ML estimates for known or invented materials.

[ML-r²SCAN+rVV10 with HSE06 band edges] Cs2Te3 (Cmc21), Br on Te's site (remark: further charges may be stable): acceptor level (0/−) below E_c = 0.20 eV
[ML-r2SCAN] Cu4 O8 Sr2 Zn1 (Cmmm, orthorhombic): interband ε_2 at 0.5 eV = 7.1
[ML-r²SCAN+rVV10] Ag2 Li1 S4 V1 (I4̄, tetragonal): m_h* along c = 1.31 mₑ
[ML-r2SCAN] H2 K1 O2 P1 (C2/c, monoclinic): elastic modulus c13 = 11 GPa
[ML-r2SCAN] Nd1 Ni13 P13 Ti9 (P6₃/mmc, hexagonal) (remark: 4f moments left out): total magnetic moment per atom = 0.000 μB/atom
[ML-r2SCAN] Cu2 Ge1 K2 S4 (P2/c, monoclinic): hole effective mass including the polaron correction = 4.1 mₑ
[ML-r2SCAN] Hf3Sc3InH2Ir5 (Pmmm): ρλ along the worst axis = 50 ×10⁻¹⁶ Ω m²
[ML-r²SCAN with HSE06 band edges] V3Ir on β-Ga2O3(100) (remark: this method failed a lab check): φ_Bp = 4.00 eV
[ML-r2SCAN] BaPdN(AsN4) (C2/c): Young's modulus = 33.0 GPa
[ML-r²SCAN+rVV10 shifted to the HSE06 gap] Ge12H17PS (P1): birefringence (λ = 589 nm) = 0.152
[ML-r²SCAN+rVV10] C1 Sb1 Sc2 Tl1 Y2 (R3m, rhombohedral): speed of longitudinal sound waves = 4.92 km s⁻¹
[ML-r2SCAN] Cu5 Sc6 Zn1 (Immm, orthorhombic): −ε_1/ε_2 at 633 nm = 0.22